ML-GGA-PBEsol gives monoclinic Zr7P4 (C2/m) a bulk resistivity at room temperature of 110 micro-ohm cm.

ML-GGA-PBEsol gives orthorhombic In4MgY3Si4 (Cmcm) a bulk resistivity at room temperature of 28.1 micro-ohm cm.

ML-GGA-PBEsol gives CdFe3 (Pm-3m) a bulk resistivity at room temperature of 12.3 micro-ohm cm.

ML-r²SCAN predicts that orthorhombic Ga3BO2 (Immm) has a bulk resistivity at room temperature of 28.3 micro-ohm cm.

ML-r²SCAN gives Hf2Mo3N6 (P63/mcm) a bulk resistivity at room temperature of 117 micro-ohm cm.

ML-r²SCAN gives monoclinic In4Ti3Zn2 (C2/m) a bulk resistivity at room temperature of 60 micro-ohm cm.

ML-PBEsol + SOC gives Ti3VIn2 (P4/mmm) a bulk resistivity at room temperature of 74 micro-ohm cm.

ML-r²SCAN predicts that orthorhombic NiAl3Si3 (Cmcm) has a bulk resistivity at room temperature of 18.2 micro-ohm cm.